ML estimates for known or invented materials (not simulated directly):

ML-r2SCAN meta-GGA run on melt-quenched amorphous (Y2O3)0.379(TiO2)0.483(SiO2)0.138 (remark: a learned potential made the glass) finished: formation energy = -3.39 eV/atom
ML-r2SCAN meta-GGA run on amorphous Si92Sc8 oxynitride with 30% N (remark: a learned potential made the glass) finished: formation energy = -2.31 eV/atom
ML-r2SCAN meta-GGA run on melt-quenched amorphous (La2O3)0.431(Al2O3)0.195(SiO2)0.374 (remark: a learned potential made the glass) finished: formation energy = -3.44 eV/atom
ML-r2SCAN meta-GGA run on amorphous Si64Al36 oxynitride with 27% N (remark: a learned potential made the glass) finished: formation energy = -2.40 eV/atom
ML-r2SCAN+D3 run on melt-quenched amorphous Si18As20Sb12S50 (at.%) (remark: a learned potential made the glass) finished: formation energy = -0.33 eV/atom
ML-r2SCAN meta-GGA run on melt-quenched amorphous Si0.64Al0.36O1.03N0.53 (remark: a learned potential made the glass) finished: formation energy = -2.26 eV/atom
ML-r2SCAN meta-GGA run on melt-quenched amorphous Si0.71Sr0.19Y0.1O1.63N0.09 (remark: a learned potential made the glass) finished: formation energy = -2.98 eV/atom
ML-r2SCAN+D3 run on amorphous Si11S89 (remark: a learned potential made the glass) finished: formation energy = -0.17 eV/atom
ML-r2SCAN meta-GGA run on melt-quenched amorphous Mg0.45Si0.38La0.17O0.78N0.46 (remark: a learned potential made the glass) finished: formation energy = -2.34 eV/atom
ML-r2SCAN meta-GGA run on melt-quenched amorphous Si0.53Al0.47O1.47N0.2 (remark: a learned potential made the glass) finished: formation energy = -2.73 eV/atom
ML-r2SCAN+D3 run on melt-quenched amorphous As11Te89 (at.%) (remark: a learned potential made the glass) finished: formation energy = 0.12 eV/atom
ML-r2SCAN meta-GGA run on melt-quenched amorphous (SiO2)0.667(MgO)0.24(Ta2O5)0.093 (remark: a learned potential made the glass) finished: formation energy = -2.92 eV/atom
ML-r2SCAN+D3 run on amorphous Ga50Si13Te33Se4 (remark: a learned potential made the glass) finished: formation energy = -0.24 eV/atom
ML-r2SCAN meta-GGA run on melt-quenched amorphous (Al2O3)0.27(Ta2O5)0.19(SiO2)0.307(MgO)0.234 (remark: a learned potential made the glass) finished: formation energy = -3.01 eV/atom
ML-r2SCAN meta-GGA run on amorphous Al42Mg35Si23 oxide (remark: a learned potential made the glass) finished: formation energy = -3.00 eV/atom
ML-r2SCAN+D3 run on melt-quenched amorphous Si15As35Se50 (at.%) (remark: a learned potential made the glass) finished: formation energy = -0.15 eV/atom
ML-r2SCAN meta-GGA run on melt-quenched amorphous Al0.83La0.17O0.88N0.41 (remark: a learned potential made the glass) finished: formation energy = -2.57 eV/atom
ML-r2SCAN+D3 run on melt-quenched amorphous Ge38Se50S12 (at.%) (remark: a learned potential made the glass) finished: formation energy = -0.19 eV/atom
ML-r2SCAN+D3 run on amorphous S27Si17Se56 (remark: a learned potential made the glass) finished: formation energy = -0.22 eV/atom
ML-r2SCAN+D3 run on amorphous Ga27As49Se24 (remark: a learned potential made the glass) finished: formation energy = -0.28 eV/atom
ML-r2SCAN+D3 run on amorphous As15Si14Se51Te20 (remark: a learned potential made the glass) finished: formation energy = -0.14 eV/atom
ML-r2SCAN meta-GGA run on melt-quenched amorphous Si0.59Sc0.41O1.59N0.14 (remark: a learned potential made the glass) finished: formation energy = -3.04 eV/atom
ML-r2SCAN+D3 run on amorphous As24Ge20S29Se27 (remark: a learned potential made the glass) finished: formation energy = -0.13 eV/atom
ML-r2SCAN+D3 run on melt-quenched amorphous Si8As3Sb24Te35S30 (at.%) (remark: a learned potential made the glass) finished: formation energy = -0.18 eV/atom
ML-r2SCAN meta-GGA run on amorphous Si69Sr19Ta12 oxynitride with 22% N (remark: a learned potential made the glass) finished: formation energy = -2.54 eV/atom
ML-r2SCAN meta-GGA run on amorphous Si oxynitride with 22% N (remark: a learned potential made the glass) finished: formation energy = -2.41 eV/atom
ML-r2SCAN meta-GGA run on amorphous Si77Al23 oxynitride with 9% N (remark: a learned potential made the glass) finished: formation energy = -2.74 eV/atom
ML-r2SCAN meta-GGA run on melt-quenched amorphous (SiO2)0.701(Y2O3)0.227(Ta2O5)0.071 (remark: a learned potential made the glass) finished: formation energy = -3.22 eV/atom
ML-r2SCAN meta-GGA run on melt-quenched amorphous (SiO2)0.753(Ta2O5)0.176(TiO2)0.071 (remark: a learned potential made the glass) finished: formation energy = -2.94 eV/atom
ML-r2SCAN meta-GGA run on melt-quenched amorphous Ga0.55La0.45O1.09N0.27 (remark: a learned potential made the glass) finished: formation energy = -2.47 eV/atom
ML-r2SCAN+D3 run on amorphous Si44Ge10S46 (remark: a learned potential made the glass) finished: formation energy = -0.34 eV/atom
ML-r2SCAN+D3 run on melt-quenched amorphous Ge6As18Sb7S69 (at.%) (remark: a learned potential made the glass) finished: formation energy = -0.09 eV/atom